Machine-learning estimates.

With ML-r²SCAN+rVV10, we obtain for amorphous Si66Ta24Sn10 oxide (remark: a learned potential made the glass) a density of 3.9 g/cm³.